Estimates, from a fitted model

Specification: ML-estimated dielectric constant of RbF3, 5.8